Q: What does ML-HSE06 give for F4 H2 Sr1 (space group Fddd, #70)?
A: The birefringence δ is 0.05.

Q: What does ML-HSE06 give for B1 Cs1 F2 O3 Zn2 (space group P1̄, #2)?
A: The birefringence δ is 0.06.

Q: What does ML-r²SCAN and r²SCAN+rVV10 give for Ag1 Ba2 La2 Li1 O6 (space group P321, #150)?
A: The birefringence δ is 0.04.

Task: estimate the ML-r²SCAN, of the electrons alone, at long wavelengths result for I3 O9 Sc1 (space group P6₃, #173).
Answer: birefringence δ 0.10